crystal & symmetry & method & remark & result \\
\hline
Ga$_{57}$As$_{23}$Sb$_{5}$Te$_{15}$ glass (at.%) & - & ML-r2SCAN+D3 & a learned potential made the glass & predicted gap without tail states 1.41 eV \\
W$_{0.68}$Sr$_{0.27}$Al$_{0.05}$O$_{1.268}$N$_{0.745}$ glass & - & ML-r2SCAN+rVV10 & a learned potential made the glass & formation energy -2.00 eV/atom \\
boron oxide (B$_{2}$O$_{3}$) & C2/m, monoclinic & ML-r2SCAN+rVV10 & without LO-TO splitting & top optical phonon 1534 cm-1 \\
K2Pb(CO3)2 & R-3m & ML-r2SCAN & - & shear modulus 18.0 GPa \\